Estimated by a model fitted to DFT

With estimated HSE06, we obtain for an interstitial N atom next to an interstitial Cr atom (N$_{\mathrm{i}}$–Cr$_{\mathrm{i}}$) in m-HfO$_{2}$ (remark: shallow levels aren't counted) a transition level below conduction band (+3/+2) of 3.89 eV.